A fitted model's guesses for real and hypothetical materials (not calculations)

(111) TiIn3Ga10Sn3 surface (P2/c) | ML-r2SCAN meta-GGA | γ_surf 0.5 J m-2
CaSnO3/SrZrxSn1−xO3 (x = 0.25) grown on KNbO3(001) | an ML model of a dielectric-dependent hybrid+SOC (remark: this method failed a lab check) | ΔEc (second layer relative to the first layer) 0.9 eV
C2H6Zn2As12 (C2/c) | ML-r2SCAN+rVV10 | CBM effective mass 0.9 mₑ
Fm-3m YSe(100) on F-43m CdSe(100) | ML-r2SCAN+rVV10 (remark: this method failed a lab check) | separation work 1.0 J m-2
Ca3SnO4 (P21/c) | ML-r2SCAN meta-GGA | formation energy per atom -2.7 eV atom⁻¹
RbKHfO3 (C2/c) | ML-r2SCAN meta-GGA (remark: without LO-TO splitting) | top zone-centre optical mode 729 cm-1
Sr15Al23Zn3Pd35 (Cmcm) | ML-r2SCAN meta-GGA | predicted band gap 0.0 eV
tetragonal CdZnTe2(100) [zincblende (110)] covered by cubic LiH(100) | ML-r2SCAN+rVV10 (remark: this method failed a lab check) | separation work 0.2 J m-2
GaAs0.6875P0.3125/Al0.0625Ga0.9375As on GaAs(001) | ML-HSE06+SOC (remark: this method failed a lab check) | ΔEc (second layer relative to the first layer) -0.1 eV
(201) Ta5Nb5Mo2 surface (C2/m) | ML-r2SCAN meta-GGA | γ_surf 2.7 J m-2
cubic Nb3Pt(100)/trigonal AlAsO4(0001) | ML-r2SCAN+rVV10 with HSE06 band edges (remark: this method failed a lab check) | φBn 0.9 eV
Cu2ZnGeSe2Te2 (Pmn21) | ML-r2SCAN meta-GGA | formation energy per atom -0.3 eV atom⁻¹
Co3Sb5As5Se2 (P21/c) | ML-r2SCAN meta-GGA | low-frequency dielectric constant 32
In0.125Al0.6875Ga0.1875As0.5625P0.4375/AlAs on AlSb(001) | ML-HSE06+SOC (remark: this method failed a lab check) | ΔEv (first layer relative to the second layer) 0.1 eV
Ba2SiO4 (P63), neutral vacancy on the oxygen sublattice (V(O)), oxygen-rich environment | ML-r2SCAN meta-GGA | formation energy E_f 6.0 eV
C14H8O2 (C2/c) | ML-r2SCAN+rVV10 | CBM effective mass 4 mₑ
cubic GaN(110) covered by orthorhombic Ru5Si3(110) | ML-r2SCAN+rVV10 (remark: this method failed a lab check) | separation work 2.7 J m-2
AgCoZrS4 (Imma) | ML-HSE06 hybrid DFT | predicted band gap 1.1 eV
P21/c Ag2SiS3(10-1) on P63mc ZnO(0001)B, fit 2 | ML-r2SCAN+rVV10 with HSE06 band edges | ΔEv (film relative to the substrate) 1.1 eV
TiFeGe (Pnma), single Ge ↔ Fe site swap, charge: 0 | ML-r2SCAN meta-GGA | total energy change on exchanging the positions of two nearby atoms 2.2 eV
BaYF5 (P4/mmm), oxygen substituting for fluorine (O(F)) | ML-r2SCAN with HSE06 band edges (remark: further charges may be stable) | (+1/0) CTL above the VBM 1.9 eV
Cd(0001)/ThO2(111) (fluorite structure) interface | ML-r2SCAN+rVV10 with HSE06 band edges | φBn 2.4 eV
Pd2Ga/InAs(110) | ML-r2SCAN meta-GGA | interfacial energy γ 0.7 J m-2
(01-12) Ba9Ge3O2 surface (P-3m1) | ML-r2SCAN meta-GGA | γ_surf 0.4 J m-2
amorphous GaAsTeSe (atomic ratio Ga:As:Te:Se = 21:52:19:8) | ML-r2SCAN+rVV10 (remark: a learned potential made the glass) | modulus of elasticity 33 GPa
Ag2HfSe3 (C2/m) | ML-r2SCAN+rVV10 | hole effective mass mp* 0.7 mₑ
CsSmV2Sn2O11 (P-1), zinc substituting for samarium (Zn(Sm)) | ML-HSE06 hybrid DFT (remark: further charges may be stable; 4f levels left out) | (+1/0) CTL above the VBM 0.7 eV
IrV2O6 (P321) | ML-r2SCAN meta-GGA | B0 251 GPa
FeCd3Be4Sn8Sb16 (I-4) | ML-r2SCAN+rVV10 | modulus of rigidity 25 GPa
CaCoGe2S6 (C2/c), evaluated at temperature T = 300 K | ML-r2SCAN+U | lattice contribution to thermal conductivity in the isotopically pure limit 1.6 W m-1 K-1
cubic NbRuSb(110)/hexagonal BN(0001) interface | ML-r2SCAN+rVV10 with HSE06 band edges | ΔEv (film relative to the substrate) 2.9 eV
(101) CaGe(PO4)2 surface (C2/m), from the bulk band edges | ML-HSE06 hybrid DFT | valence band maximum below the vacuum level 8.9 eV